* amorphous Zr36Y29Hf21Si14 oxide: ML-r²SCAN (remark: a learned potential made the glass) low-frequency dielectric constant 18.3